Approximate values from a learned model for real and hypothetical materials (not simulated directly).

[ML-DFT-HSE06] orthorhombic AsNiO5Zn [Pnma]: estimated E_g = 1.84 eV
[ML-DFT-HSE06] Na4AlNH4 [Cmc21]: estimated E_g = 3.16 eV
[ML-DFT-HSE06] hexagonal Cl2F8Ni [P-6m2]: estimated E_g = 3.91 eV
[ML-DFT-HSE06] monoclinic LuO6Sc3 [P2_1/m]: estimated E_g = 4.32 eV
[ML-DFT-HSE06] monoclinic AlMg4O10Sb [C2/c]: estimated E_g = 4.98 eV
[ML-DFT-HSE06] triclinic KO14Ta2Y6 [P-1]: estimated E_g = 1.18 eV
[ML-DFT-HSE06] monoclinic S3SnSr [P2_1]: estimated E_g = 2.60 eV
[ML-DFT-HSE06] monoclinic STi4 [P2/c]: estimated E_g = 0.00 eV